Formula  Space group  Functional  Ionization potential [eV]
(001)-oriented AlCdNaP₂ surface  No. 10  ML-DFT (r2SCAN)  2.62
(201̄)-oriented AlPS₂Se₂ surface  No. 5  ML-DFT (r2SCAN)  6.19